Surrogate-model predictions

Crystal  Symmetry  System  Theory  Result
rutile (TiO2)  -  nearest-neighbor pair of interstitial Ni and a Ba atom occupying a Ti site  ML-HSE06  binding energy (positive if they attract) (Ba_Ti(-2) + Ni_i(0) → Ba_Ti–Ni_i(-2)) 0.2 eV
wurtzite GaN  -  complex of a vacancy on the N site and a Be atom at an interstitial site  estimated HSE06  binding energy (positive if they attract) (v_N(-1) + Be_i(+2) → v_N–Be_i(+1)) 2.68 eV
zinc-blende GaAs  F-43m  single Zn atom replacing Ga next to Li occupying one Ga site  ML-estimated HSE06  binding energy of the 0 complex 0.22 eV
silicon  -  manganese atom at an interstitial site beside tellurium replacing a silicon atom  ML-HSE06  binding energy in the neutral charge state 0.8 eV
baddeleyite-type HfO2  -  nearest-neighbour configuration of a single O atom replacing Hf and one W atom in place of a host Hf atom  surrogate HSE06  Fermi-level-dependent binding energy at the host's own trapped hole's level -0.23 eV
4H-SiC  -  C atom occupying a Si site next to F replacing a Si atom  estimated HSE06  complex binding energy for total charge -2 1.18 eV
sinoite (Si2N2O)  -  nearest-neighbor pair of an extra, interstitial Ni atom and Cu at a Si site  ML-HSE06  pair binding energy for a Fermi level at mid-gap 2.12 eV
In0.5Ga0.5As, with In and Ga in alternate (001) planes (the real alloy is mostly random)  -  Ge_Ga-Li_Ga complex  surrogate HSE06  binding energy, neutral complex from neutral partners 0.96 eV
Hf0.5Zr0.5O2 in hafnia's polar orthorhombic form, with Hf and Zr in alternate (001) planes  -  W_Hf-Cr_i complex  ML-HSE06  binding energy (positive if they attract) (between neutral defects) 0.81 eV
bixbyite In2O3  Ia-3  S_O-Y_In complex  ML-HSE06  binding energy with the Fermi level at the host's own trapped hole's level 0.08 eV
wurtzite AlN  -  O substituting for N next to Y in place of one Al atom  estimated HSE06  binding energy with pair and constituents neutral 0.92 eV
h-BN  P63/mmc  H interstitial beside Nb on the B site  ML-HSE06  binding energy for Nb_B(+2) + H_i(+1) → Nb_B–H_i(+3) -0.79 eV
α-Al2O3  R-3c  complex of magnesium substituting for aluminum and molybdenum on the aluminum site  ML-HSE06  equilibrium binding energy at mid-gap 0.53 eV
α-CaF2  -  V_F-Ni_i complex  estimated HSE06  association energy for v_F(0) + Ni_i(0) → v_F–Ni_i(0) 0.93 eV
β-Ga2O3  -  first-neighbour pair formed by a single N interstitial and Na substituting for Ga  ML-predicted HSE06  binding energy (positive if they attract) (Na_Ga(-2) + N_i(+2) → Na_Ga–N_i(0)) 2.41 eV
cubic Sc2O3  Ia-3  N on O's site next to interstitial F  ML-HSE06  binding energy for all-neutral constituents 1.95 eV